Estimated by a model fitted to DFT

Crystal; Method; Remark; Work of separation per unit area [J/m^2]
I4/mcm Nb5Si3(110) on P63/mcm Ti5Si3(10-10); ML-predicted r2SCAN+rVV10; -; 4.39
Cmcm SrSn(001) on Fm-3m Cu(100); ML-predicted r2SCAN+rVV10; -; 1.75
SrPd₂(110) deposited on GaAs(100); ML-predicted r2SCAN+rVV10; this method failed a lab check: work of separation; 2.22
AlP(110) deposited on Te₂O₅(001); ML-predicted r2SCAN+rVV10; -; 1.72